Note: every value here is a machine-learned estimate of the named method's result; none was calculated or measured. Some random noise has been added.

Based on ML-estimated r2SCAN+rVV10, the relaxed adhesion energy (work per area to split the interface, minimized over which surface keeps the impurity) for Au(001) on Ga2O3(010) (β-gallia structure) with Al at a coverage of 1/4 ML between them (remark: this method failed a lab check: a work of adhesion's change between two substrates) is estimated at 2.1 J/m².
For W at an interstitial site attached to a single C3V defect in germanium, the ML-estimated HSE06 interstitial binding energy (relative to the existing neutral cluster and a distant neutral interstitial, positive if bound) is about 4.9 eV.
According to ML-estimated HSE06, the defect-defect binding energy for the 1NN complex of an interstitial Cl atom with Cu on the Si sublattice in silicon (remark: all defects neutral) equals 1.5 eV.
The ML-estimated HSE06 data give the vacancy-dopant cluster binding energy (amount by which the neutral cluster lies below all its isolated neutral parts) for a vacant site bordered by two P and two Be in substitutional positions in Ge as 4.50 eV.
Checked the ML-estimated r2SCAN interface segregation energy (referenced to the dopant inside the semiconductor, negative if the best interface site attracts it) for substitutional Ga at the junction of LuSi (CrB type) and SiGe(001) (remark: an idealized interface) and got about -1.0 eV.
We consider an interstitial Ta atom sitting between the TaSn2 film and the Si(001) surface (remark: an idealized interface), for which the ML-estimated r2SCAN segregation energy (dopant energy at the best interface site minus that inside the semiconductor) is -2.1 eV.
The entry for Au at an interstitial site adjacent to an extra Fe atom between lattice sites in BN (P63/mmc) records the ML-estimated HSE06 complex binding energy (sum of the two neutral formation energies minus that of the neutral pair) as about 2.8 eV.
The ML-estimated r2SCAN+rVV10 number for the impurity-modified work of separation of Ga(010) on orthorhombic perovskite-type CaTiO3(001) with 1.2e15 F atoms per square centimetre between them (remark: this method failed a lab check: a work of adhesion's change between two substrates) is 1.2 J/m².
For the defect in silicon made by adding the Nb_i defect to the C2V cluster (remark: all defects neutral), the interstitial-to-cluster binding energy expected from ML-estimated HSE06 is about 4.1 eV.
Applied to a defect pair in 3C-SiC with one Au atom in place of a host Si atom next to W at a site normally held by Si, ML-estimated HSE06 gives the pair binding energy (energy of the isolated neutral defects minus that of the neutral pair) as 1.39 eV.
ML-estimated r2SCAN+rVV10 predicts the impurity-modified work of separation for W(110)/HfO2(001) (baddeleyite structure) with 0.59 ML of N between film and substrate (remark: this method failed a lab check: a work of adhesion's change between two substrates) to be 1.9 J/m².
The ML-estimated r2SCAN data give the relaxed film-substrate work of separation for Co(0001) on pseudobrookite-type Ta3N5(011) with 4.5e14 B atoms per square centimetre where the two meet (remark: not checked against measurements) as 2.4 J/m².
What does ML-estimated HSE06 give for the pair binding energy of one C atom in place of a host Te atom as a nearest neighbour of one Pd atom in place of a host Cd atom in zinc-blende CdTe (remark: all defects neutral)? 1.14 eV.
